About these data: all values are estimated by a machine-learned model of the named method and are neither calculated nor measured. Some random noise has been added.

For In(101) deposited over O at 2.3 atoms per nm² on HfSiO4(101) (zircon structure) (remark: not checked against measurements), the relaxed work of separation expected from surrogate r2SCAN is 1.40 J/m².
In the surrogate r2SCAN+rVV10 description of CaZrO3(001) (orthorhombic perovskite structure) covered first with F at an areal density of 8.7 nm^-2 and then with W(110) (remark: this method failed a lab check: a work of adhesion's change between two substrates), the relaxed separation work is 2.14 J/m2.
Turning to the Cr(110)/Sn-ended Zr2SnC(0001) (211 MAX structure) boundary decorated with Mn at a coverage of 0.56 ML (remark: not checked against measurements), the surrogate r2SCAN work of separation amounts to 3.3 J/m².
Question: For Fe(110) deposited over O at a coverage of 0.42 ML on O-ended delafossite-type PdCoO2(0001) (remark: not checked against measurements), what is the interfacial work of separation (both surfaces relaxed, impurity retained by the one that binds it more strongly) in surrogate r2SCAN? Answer: 1.2 J/m².
Modelling Pd(001) on lithiophosphate-type Li3PO4(010) with B at 3.4 atoms per nm² trapped beneath the film (remark: not checked against measurements) with surrogate r2SCAN, one finds that the interfacial work of separation (both surfaces relaxed, impurity retained by the one that binds it more strongly) is 0.50 J/m2.
Within the surrogate r2SCAN+rVV10 approximation, the relaxed work of adhesion for the Pt(111)/Al2O3(0001) (corundum structure) boundary decorated with an amount of Cl equivalent to 0.62 ML (remark: this method failed a lab check: a work of adhesion's change between two substrates) takes the value 0.7 J/m².
The surrogate r2SCAN+rVV10 number for the relaxed separation work of Nb(110) in contact with Zr-ended orthorhombic perovskite-type CaZrO3(010) across an interface containing a sheet density of 2.3e14 O atoms per cm² (remark: this method failed a lab check: a work of adhesion's change between two substrates) is 2.0 J/m2.
For an interface holding Cl at 6.5 atoms per nm² between Li(110) and Ta2C(0001) (anti-CdI2 structure) (remark: this method has passed no lab check, and failed one on pairs that react), the surrogate r2SCAN+rVV10 impurity-modified work of separation is 1.2 J/m2.
